Machine-learning estimates, not calculations

Calculations on a F–vacancy defect pair (Fᵢ–V_{O}) in bixbyite indium sesquioxide with ML-estimated HSE yield a complex binding energy (energy cost of separating the pair) for neutral pair from neutral constituents of 3.04 eV.
Calculations on a Cl–As defect pair (Clᵢ–As_{Ge}) in alpha-germanium with ML-HSE yield a complex binding energy (energy cost of separating the pair) for As_{Ge}⁺ + Clᵢ⁺ → (As_{Ge}–Clᵢ)²⁺ of -0.15 eV.
With ML-predicted HSE, we obtain for C on O's site next to Nb on Sn's site in rutile SnO2 (P42/mnm) (remark: shallow levels aren't counted) a (7+/5+) CTL above the VBM of 0.9 eV.
With ML-estimated HSE, we obtain for a P–As defect pair (P_{Te}–As_{Te}) in zinc-blende cadmium(II) telluride (remark: shallow levels aren't counted) a (0/2-) CTL above the VBM of 0.57 eV.